According to ML-r2SCAN meta-GGA, Sr10Ca5Sc3Au18 in Cmcm has a daylight transmittance of a 10 nm film of 57.9 %. At the ML-r2SCAN and HSE06 level, Ag2GeF8 in No. 12 shows an optical anisotropy Δn of 0.264. According to ML-r2SCAN meta-GGA, the strontium silver palladium silicide SrAg2Pd2Si7 in No. 166 has a Young modulus of 96 GPa. According to ML-r2SCAN meta-GGA, V6GaCu3Sn9Au4 in No. 156 has a 11 component of the elastic stiffness tensor in Voigt notation of 159 GPa. According to ML-r2SCAN meta-GGA, LaY2Ga4Pd7 in C2/m has a L* (CIELAB colour) of 76.6. At the ML-HSE06 hybrid DFT level, HgRe2O8 in P-3 shows a predicted minimum direct band gap with spin-orbit coupling of 4.59 eV. At the ML-r2SCAN+rVV10 level, the indium bismuth lead selenide In2Bi2Pb3Se11 in No. 114 shows a heat capacity per unit mass at constant volume and 298 K of 0.204 J/g·K. At the ML-HSE06 hybrid DFT level, the magnesium lanthanum oxide MgLa2O4 in No. 64 shows a theoretical density of 6.46 g/cm³. According to ML-r2SCAN+U, the neodymium iron technetium oxide NdFe24TcO31 in No. 2 (remark: 4f moments left out) has a net magnetic moment μ of 0.100 μB/atom. At the ML-r2SCAN meta-GGA level, the lanthanum nickel silicide La3Ni9Si2 in No. 71 shows a 12 component of the elastic stiffness tensor in Voigt notation of 88 GPa. At the ML-r2SCAN meta-GGA level, GdMgIn intermetallic in No. 189 shows a K/G of 1.35. At the ML-r2SCAN meta-GGA level, the platinum aluminum phosphide Pt5AlP in No. 123 shows a volume of 15.1 Å³ per atom.